Values estimated by a neural network:

Calculations on NaZnCoF6 [C2/c] with ML-r2SCAN+U yield a predicted bandgap volume deformation potential αV of 0.54 eV.